Surrogate-model predictions

1. PtSn (10$\bar{1}$0)/TiRu (111): surrogate r2SCAN+rVV10 work of interfacial separation 3.1 J/m²
2. Pm-3m YPd3(110) on P42/mnm SnO2(100): surrogate r2SCAN+rVV10 (remark: this method failed a lab check: work of separation) work of interfacial separation 2.5 J/m²
3. Pd$_{4}$Se (001)/SrMg$_{2}$As$_{2}$ (0001): surrogate r2SCAN+rVV10 (remark: this method failed a lab check: work of separation) work of interfacial separation 2.4 J/m²
4. Ca$_{3}$Ti$_{2}$O$_{7}$ (100)/CaWO$_{4}$ (001): surrogate r2SCAN+rVV10 work of interfacial separation 1.1 J/m²
5. tetragonal HfO$_{2}$ (100)/Zn$_{2}$PN$_{3}$ (100): surrogate r2SCAN+rVV10 work of interfacial separation 1.6 J/m²
6. Ag$_{3}$PO$_{4}$ (100)/CoO (100): surrogate r2SCAN+rVV10 work of interfacial separation 1.2 J/m²
7. I4/mcm CuAl2(211) on Fm-3m LaN(100): surrogate r2SCAN+rVV10 (remark: this method failed a lab check: work of separation) work of interfacial separation 1.9 J/m²
8. Cmc21 MoP2(010) on Pm-3m CsHgF3(100): surrogate r2SCAN+rVV10 (remark: this method failed a lab check: work of separation) work of interfacial separation 1.2 J/m²
9. Ta (110)/BaHBr (001): surrogate r2SCAN+rVV10 (remark: this method failed a lab check: work of separation) work of interfacial separation 0.6 J/m²
10. NbRu (101)/Hf$_{2}$Ge (101): surrogate r2SCAN+rVV10 work of interfacial separation 4 J/m²
11. P63/mmc Ru(0001) on R-3m RbErO2(0001): surrogate r2SCAN+rVV10 (remark: this method failed a lab check: work of separation) work of interfacial separation 0.4 J/m²
12. TiGe$_{2}$ (111)/TaIrTe$_{4}$ (001): surrogate r2SCAN+rVV10 work of interfacial separation 0.5 J/m²
13. hexagonal NbN (10$\bar{1}$2)/WB$_{2}$ (10$\bar{1}$2): surrogate r2SCAN+rVV10 work of interfacial separation 3.7 J/m²
14. FeAl$_{3}$Si$_{2}$ (110)/CaMg$_{2}$N$_{2}$ (0001): surrogate r2SCAN+rVV10 (remark: this method failed a lab check: work of separation) work of interfacial separation 1.3 J/m²
15. CoSn (0001)/Co$_{2}$MnAl (111): surrogate r2SCAN+rVV10 work of interfacial separation 4.4 J/m²
16. Au (100)/PtIn$_{2}$ (110): surrogate r2SCAN+rVV10 work of interfacial separation 2.3 J/m²